According to ML-r2SCAN meta-GGA, monoclinic yttrium thorium nitride Y5ThN4 (C2/m) has an estimated energy band gap of 0.00 eV.